Rough figures, taken from calculations and perturbed at random

TiO2 in P42/mnm, Cu migration by the interstitial mechanism, rutile, charge +1
functional: approximate r2SCAN
migration barrier (along [0 0 1]): 0.41 eV

bulk 2H-WS2, vacant W site beside Mo in place of one W atom
functional: approximate HSE06
binding energy of the complex formed via Mo_W(0) + v_W(-1) → Mo_W–v_W(-1): -0.49 eV